Machine-learning estimates.

[ML-r2SCAN] Ag1 Al10 In1 Ta8 (space group P-3m1): ρλ along the most favorable axis = 17.3 ×10⁻¹⁶ Ω m²
[ML-r2SCAN] C4 Nb5 Ti1 (space group C2/m): ρλ along the most favorable axis = 16.5 ×10⁻¹⁶ Ω m²
[ML-r2SCAN] B1 Ba3 Ca1 Sn1 (space group R3m): ρλ along the most favorable axis = 44.5 ×10⁻¹⁶ Ω m²
[ML-r2SCAN] Fe2 Ni9 Pd8 Si2 Ta1 (space group P4/mmm): ρλ along the most favorable axis = 14.4 ×10⁻¹⁶ Ω m²
[ML-r2SCAN+rVV10] Mn1 Ni1 S3 Zn1 (space group P2_1/m): ρλ along the most favorable axis = 28.4 ×10⁻¹⁶ Ω m²
[ML-r2SCAN] Ir2PdIn (space group I4/mmm): ρλ along the most favorable axis = 8.1 ×10⁻¹⁶ Ω m²
[ML-r2SCAN] Sc1 Si2 V1 (space group P2/c): ρλ along the most favorable axis = 31.8 ×10⁻¹⁶ Ω m²
[ML-r2SCAN] Ta2Nb5Mg6 (space group R-3m): ρλ along the most favorable axis = 16.1 ×10⁻¹⁶ Ω m²
[ML-r2SCAN] Ir1 Ni5 (space group Amm2): ρλ along the most favorable axis = 6.53 ×10⁻¹⁶ Ω m²
[ML-r2SCAN] In4 O1 Pt2 (space group P4_2/mnm): ρλ along the most favorable axis = 14.1 ×10⁻¹⁶ Ω m²
[ML-r2SCAN] ScGaBi4 (space group R3m): ρλ along the most favorable axis = 24.8 ×10⁻¹⁶ Ω m²
[ML-r2SCAN] Co1 Fe24 Sn16 Zn7 (space group P3m1): ρλ along the most favorable axis = 17.9 ×10⁻¹⁶ Ω m²
[ML-r2SCAN] Au5FeGa2 (space group I4/mcm): ρλ along the most favorable axis = 15.3 ×10⁻¹⁶ Ω m²
[ML-r2SCAN] S2 Sb1 Sc4 (space group Cmcm): ρλ along the most favorable axis = 22.3 ×10⁻¹⁶ Ω m²
[ML-r2SCAN] Cr5In3 (space group P63/mcm): ρλ along the most favorable axis = 23.5 ×10⁻¹⁶ Ω m²
[ML-r2SCAN] O3Rh4Zn (space group R-3m): ρλ along the most favorable axis = 10.4 ×10⁻¹⁶ Ω m²
[ML-r2SCAN] Cu1 Ge1 Y1 (space group P4/nmm): ρλ along the most favorable axis = 29.8 ×10⁻¹⁶ Ω m²
[ML-r2SCAN] ordered Sr0.5Ca0.5FeAg (space group P-3m1): ρλ along the most favorable axis = 18.3 ×10⁻¹⁶ Ω m²
[ML-r2SCAN] Nb10C9 (space group C2/c): ρλ along the most favorable axis = 16.9 ×10⁻¹⁶ Ω m²
[ML-r2SCAN] B1 Ca1 Mg3 (space group P2_1/m): ρλ along the most favorable axis = 14.0 ×10⁻¹⁶ Ω m²
[ML-r2SCAN] Y2BeSi3 (space group Fmmm): ρλ along the most favorable axis = 26.4 ×10⁻¹⁶ Ω m²
[ML-r2SCAN] Co3 Ir1 Ni4 (space group C2/m): ρλ along the most favorable axis = 7.3 ×10⁻¹⁶ Ω m²
[ML-r2SCAN] Ga5 Na2 Sn4 (space group R-3m): ρλ along the most favorable axis = 18.7 ×10⁻¹⁶ Ω m²
[ML-r2SCAN] ordered NiIn0.5Al0.5 (space group P4/mmm): ρλ along the most favorable axis = 8.2 ×10⁻¹⁶ Ω m²